Estimates, from a fitted model

For each compound: ML-estimated melting point [kelvins]; ML-estimated shear modulus [GPa]; ML-estimated Debye temperature θ_D [K]
SBr4 308, 4.77, 120
BePbSeF8 587, 12.6, 220
In2Hf 1424, 46.2, 240
NiInAlTe4 1025, 16.6, 180
TlK3Cl6 724, 6.7, 160
CoInSb3S7 920, 20.0, 230
Ag16.42Sn3.9Si0.1 851, 23.2, 190
Ir2NdSI6Br 893, 10.2, 120
V6ClO11 1602, 55, 520
Sn9Ru8Yb26 1197, 27.2, 180
tetragonal Ga3CuAs2Se2 (P-4m2, tetragonal) 1319, 36.0, 300
CdNaBr3 688, 8.8, 150
SeO4 238, 7.4, 190
monoclinic Sc2Sr2O5 (P21/c, monoclinic) 2166, 61, 470
Na3C5Se5N5 443, 6.9, 180
BeZn2 971, 60, 450